Machine-learning estimates, not calculations

InGaZnO4 (space group P2/m), Nb at the Ga position complexed with Mg at the In position, an ordered alloy by ML-estimated hybrid DFT (HSE06) => binding energy of the complex (neutral pair from neutral constituents, energy released on pairing) 3.21 eV